These calculated values have been blurred a little, so none is exact

We ran approximate DFT-HSE06 on Li on Be's site next to Li on Be's site in wurtzite BeO in P63mc and found that its association energy (positive means attraction) for Li_Be[0] + Li_Be[0] -> (Li_Be-Li_Be)[0] is 0.07 eV.

When vanadium diffusing interstitially in bulk 2H-WS2 (+2 charge state, unpaired electrons: 3) is calculated with approximate DFT-r2SCAN (remark: r2SCAN's barrier changed by -0.15 eV from the smaller supercell to the larger, so it may not be converged in the cell's size), the migration barrier within the (0 0 1) plane is 1.32 eV.

We ran approximate DFT-HSE06 on an oxygen substitutional on fluorine neighboring a missing fluorine atom in fluorite CaF2 (remark: the host may rearrange around O_F–v_F(+2); the host may rearrange around O_F(+1)) and found that its association energy (positive means attraction) for O_F[+] + v_F[+] -> (O_F-v_F)[2+] is -0.7 eV.

We ran approximate DFT-HSE06 on a strontium substitutional on hafnium neighboring a tungsten substitutional on hafnium in baddeleyite-type HfO2 and found that its (2-/3-) charge transition level below the CBM is -0.26 eV.

We ran approximate DFT-HSE06 on a substitutional phosphorus dopant neighboring an interstitial carbon atom in diamond cubic Si and found that its (+/0) charge transition level above the VBM is 0.27 eV.

When an oxygen substitutional on nitrogen neighboring an interstitial oxygen atom in beta-Si3N4 is calculated with approximate DFT-HSE06, the association energy (positive means attraction) for O_N[+] + O_i[-] -> (O_N-O_i)[0] is 2.22 eV.

We ran approximate DFT-HSE06 on v_O-mediated F_O diffusion in wurtzite ZnO (+3 charge state) (remark: The guest and the vacancy have formal charges of one sign, so they may repel, and be kept together only by the definition; The lowest form's or the saddle's largest moves, in the smaller cell and then in HSE06, add up to over 0.8 Å, so HSE06's value is less sure) and found that its migration barrier within the (0 0 1) plane is 1.34 eV.

We ran approximate DFT-HSE06 on a chlorine substitutional on tellurium neighboring a chlorine substitutional on tellurium in zincblende CdTe (remark: the host may rearrange around Cl_Te–Cl_Te(0)) and found that its (2+/0) charge transition level above the VBM is 0.83 eV.

When Ag migration by the interstitial mechanism in MoS2 in P63/mmc (bulk 2H, charge +1) is calculated with approximate DFT-r2SCAN, the migration barrier within the (0 0 1) plane is 0.44 eV.

When P on Si's site next to Sb on Si's site in zinc-blende SiGe in F-43m (an ordered alloy) is calculated with approximate DFT-HSE06 (remark: P_Si(+1) can rearrange into a lower defect), the association energy (positive means attraction) for P_Si[+] + Sb_Si[+] -> (P_Si-Sb_Si)[2+] is -0.44 eV.

When gallium diffusing interstitially in orthorhombic YF3 (+1 charge state) is calculated with approximate DFT-HSE06, the migration energy barrier along the [0 1 0] direction is 0.82 eV.

We ran approximate DFT-HSE06 on a titanium substitutional on silicon neighboring an interstitial oxygen atom in 4H-SiC in #186 and found that its (+/0) charge transition level above the VBM is -0.22 eV.